A fitted model's guesses for possibly hypothetical materials:

| Crystal | Symmetry | Case | Theory | Remark | (+1/0) thermodynamic transition level above the valence band edge [eV] |
|---|---|---|---|---|---|
| K2CO3 | C2/c | manganese interstitial (Mn(i)) | ML-r2SCAN with HSE06 band edges | further charges may be stable | 3.57 |